ML estimates for possibly hypothetical materials (not simulated directly)

PtGa2/AlGaAs2(001) interface by ML-r²SCAN -> interfacial energy γ 0.91 J/m2
YIr2/SiGe(001) interface by ML-r²SCAN -> interfacial energy γ 0.05 J/m2
Ru2B3 on GaSb(110) by ML-r²SCAN -> interfacial energy γ 1.02 J/m2
Hf5Ga3 on AlN(10-10) by ML-r²SCAN -> interfacial energy γ 1.75 J/m2
Fe/4H-SiC(000-1) interface by ML-r²SCAN -> interfacial energy γ 4.29 J/m2
VSi2/c-BN(001) interface by ML-r²SCAN -> interfacial energy γ 4.16 J/m2
AuPb2/Si(001) interface, with segregated Se by ML-r²SCAN -> interfacial energy γ 0.54 J/m2
Hf/ZnS(110) interface by ML-r²SCAN -> interfacial energy γ -0.80 J/m2
Be5Au/GaN(0001) interface by ML-r²SCAN -> interfacial energy γ -0.71 J/m2
ScIr/AlN(000-1) interface by ML-r²SCAN -> interfacial energy γ 2.16 J/m2
Sc5Si3 on Ga2AsP(110) by ML-r²SCAN -> interfacial energy γ -0.51 J/m2
Ni3Sn4/Ga2AsSb(110) interface by ML-r²SCAN -> interfacial energy γ 0.70 J/m2